Estimated by a model fitted to DFT

| crystal | functional | work of separation [J/m²] |
|---|---|---|
| orthorhombic CaZrO3(010) covered by half-Heusler VFeSb(100) | ML-estimated r2SCAN+rVV10 | 1.7 |